Estimated by a model fitted to DFT

formula & symmetry & case & theory & remark & result \\
\hline
θ-Al2O3 & C2/m & N on O's site next to interstitial Mn & ML-HSE & shallow levels aren't counted & double donor level (+2/+1) above Ev 2.18 eV \\
monoclinic zirconia & P2₁/c & Li_{Zr}–N_{O} pair & ML-estimated HSE & - & pair binding energy (Li_{Zr} (q = -3) + N_{O} (q = +2) ⇌ (Li_{Zr}-N_{O}) (q = -1), energy released on pairing) 2.19 eV \\
monoclinic hafnium oxide & P2₁/c & W_{Hf}–Liᵢ pair & ML-predicted HSE & - & pair binding energy (Fermi level at the host's own trapped hole's level, energy released on pairing) -0.2 eV \\